Surrogate-model predictions

P-3m1 ThCu2P2(0001) on P63/mmc MoTe2(0001) | surrogate r2SCAN+rVV10 | work of separation W$_{sep}$ 0.51 J/m²
RbLaSe$_{2}$(11$\bar{2}$0)/Y$_{6}$WO$_{12}$(10$\bar{1}$1) | surrogate r2SCAN+rVV10 | work of separation W$_{sep}$ 1.16 J/m²
La(001) on Ga2O3(100) (β-gallia structure) | surrogate r2SCAN+rVV10 (remark: this method failed a lab check: a work of adhesion's change between two substrates) | work of separation W$_{sep}$ 1.61 J/m²
cubic C(100)/Ar(110) | surrogate r2SCAN+rVV10 | work of separation W$_{sep}$ 0.4 J/m²
RuS$_{2}$(100)/InGaN$_{2}$(100) [wurtzite (11-20)] | surrogate r2SCAN+rVV10 | work of separation W$_{sep}$ 2.47 J/m²
YPd$_{3}$(100)/Cr$_{3}$C$_{2}$(100) | surrogate r2SCAN+rVV10 | work of separation W$_{sep}$ 3.86 J/m²
Ho(10$\bar{1}$1)/Ni$_{5}$Ge$_{3}$(110) | surrogate r2SCAN+rVV10 | work of separation W$_{sep}$ 3.6 J/m²
C2/m Ni3Sn4(001) on Pm-3m ThRh3(110) | surrogate r2SCAN+rVV10 | work of separation W$_{sep}$ 3.51 J/m²